# Values estimated by a neural network for possibly hypothetical materials

KHg<sub>2</sub>GaS<sub>4</sub> (space group I-42m) by an ML model of an optimally tuned hybrid with spin-orbit coupling → predicted band-gap energy 2.08 eV
Sr2AgTaO6 (space group C2/m) by ML-HSE → predicted band-gap energy 1.93 eV
ZrO(CrO<sub>4</sub>) (space group C2/c) by ML-HSE → predicted band-gap energy 3.10 eV
La<sub>4</sub>N<sub>3</sub> (space group C2/m) by ML-HSE → predicted band-gap energy 0.00 eV
SrAl<sub>2</sub>Ru (space group P4/mmm) by ML-HSE → predicted band-gap energy 0.00 eV
Mg<sub>4</sub>GeN<sub>4</sub> (space group P-1) by ML-HSE → predicted band-gap energy 2.79 eV
SiGeAsPO<sub>7</sub> (space group C2/c) by ML-HSE → predicted band-gap energy 5.68 eV
NiAl2O4 (space group Pnma) by ML-DD-r2SCANH → predicted band-gap energy 5.73 eV